formula; space group; theory; static permittivity
gadolinium yttrium oxide Gd5Y3O12; C2/c, monoclinic; ML-PBE0; 13.7
Ti2TlKCs4O7; P2_1, monoclinic; ML-DFT-r2SCAN; 10.5
LiNbO3; R3c; ML-DFT-r2SCAN; 34.6
LiErTe2O8; C2/m, monoclinic; ML-DFT-r2SCAN; 13.1
WEuLaNaO2F8; P2_1, monoclinic; ML-DFT-r2SCAN; 10.9
HfSiGeO6; R3, rhombohedral; ML-DFT-r2SCAN; 15.3
cesium protactinium tungsten oxide CsPaWO6; Imma, orthorhombic; ML-DFT-r2SCAN; 46.9
CrGeO5; Cc, monoclinic; ML-DFT-r2SCAN; 9.7
Sn2Sb3Pd9Au6F45; P1; ML-r2SCAN+rVV10; 7.3
Ag3Al2Te2P2S9N3; Cc, monoclinic; ML-DFT-r2SCAN; 10.8
magnesium cadmium selenide MgCdSe2; Pnma, orthorhombic; ML-r2SCAN and r2SCAN+rVV10; 9.0
Fr2HgF4; I4/mmm; ML-DFT-r2SCAN; 10.6
C6H3OP; Pnma, orthorhombic; ML-DFT-r2SCAN; 3.81
TaCu3TeS3; R3m, rhombohedral; ML-DFT-r2SCAN; 6.7
cesium lanthanum yttrium oxide Cs4La3YO8; Cmme, orthorhombic; ML-DFT-r2SCAN; 22.0
CaFeOSe; Pnma; ML-PBEsol+U; 11.3
KCdN2H3; Pnma, orthorhombic; ML-DFT-r2SCAN; 8.7
ZnLiNaP2O7; P2_1/c, monoclinic; ML-DFT-r2SCAN; 6.04
calcium zirconium oxide Ca6ZrO8; Fm-3m, cubic; ML-DFT-r2SCAN; 12.9
ZnCaTeO5; C2/c, monoclinic; ML-r2SCANh; 11.9
Tl2SeGeTe4; I-42m, tetragonal; ML-r2SCAN and r2SCAN+rVV10; 34.5
PtYAsO6; P312, trigonal; ML-DFT-r2SCAN; 12.4
C5H13NO7; P-1, triclinic; ML-DFT-r2SCAN; 4.44
zinc zirconate; R3c, rhombohedral; ML-DFT-r2SCAN; 27.5
strontium nickel sulfide SrNi2S4; P2_1/m, monoclinic; ML-r2SCAN+U and HSE06; 12.7
CdLi2SiOS3; Cm, monoclinic; ML-DFT-r2SCAN; 7.8
LiNa3As3PSe12; C2/m, monoclinic; ML-r2SCAN and r2SCAN+rVV10; 14.8
ScZrNbS6; P21/c; ML-PBE0; 36.1
Gd2O2(SO4); C2/c; ML-DFT-r2SCAN; 13.8
Zn2P3O8; P1; ML-r2SCAN+U and HSE06; 6.8
GaSiAsO5; Cmcm, orthorhombic; ML-r2SCAN+rVV10; 10.6
lithium lanthanum beryllium hydride LiLaBe2H8; P-3, trigonal; ML-DFT-r2SCAN; 10.9